Estimates, from a fitted model

# ML-estimated formation enthalpy [eV atom⁻¹]; ML-estimated compression modulus [GPa]; ML-estimated thermal conductivity [W/mK]; ML-estimated fusion temperature [K]
Rb$_2$NaNdCl$_6$ -2.4, 19.6, 0.81, 1000
CeNi$_4$ -0.34, 142, 18.1, 1500
RhClO -0.9, 41.0, 14.3, 1100
rhombohedral NiIrO$_2$ (R$\bar{3}$m) -0.9, 237, 97, 1800
orthorhombic Ag$_2$SeS$_4$ (Fddd) -0.04, 21.9, 0.52, 590
YBrO (P4/nmm) -3.3, 44.3, 3.87, 1600
As$_{0.67}$P$_{0.33}$ -0.02, 33.6, 8.7, 890
Pt$_2$MnSn -0.58, 165, 29.9, 1600
Fe2F5 -2.5, 47.3, 3.65, 1200
AsSnF$_7$ -2.3, 12.3, 1.25, 410
Na$_3$MoN$_3$ -0.47, 49.5, 4.07, 1000
Ni$_2$AsHO$_5$ -1.4, 94, 4.99, 1400
Ir$_{0.72}$Co$_{0.28}$O$_2$ -0.9, 265, 38.9, 1600
InH$_3$N$_2$ -0.12, 35.1, 8.8, 710
orthorhombic Bi$_{1.94}$In$_{0.06}$S$_3$ (Pnma) -0.31, 37.0, 0.78, 1000
BaMg -0.09, 15.9, 16.4, 910
Mn$_{0.97}$As$_{0.03}$O -2.0, 148, 6.2, 1900
CaH$_2$SeO$_5$ -1.6, 54, 1.91, 920
AgSn$_2$ -0.02, 61, 25.1, 590
SrSn$_3$ -0.49, 40.4, 12.7, 940
trigonal TmH$_3$ (P$\bar{3}$c1) -0.62, 90, 6.9, 1400
VMo2 -0.07, 238, 103, 2400
ScO2 -3.3, 197, 11.3, 2200
hexagonal HoAgF$_4$ (P$\bar{6}$) -3.3, 89, 1.37, 1200
HSn (P-3m1) 0.16, 20.6, 12.3, 410
CeAs$_2$ -1.1, 73, 2.25, 1700
TeP2O7 (P21/c) -2.0, 38.3, 2.46, 900
PrBe$_{13}$ -0.15, 111, 43.2, 2000
Zr$_2$Pt -0.8, 144, 9.3, 1900
CoAg 0.25, 126, 49.9, 1300
Rb$_3$Nb$_{10}$Mo$_8$Au$_{21}$ -0.12, 144, 16.7, 1600
As4Ir -0.45, 144, 13.4, 1500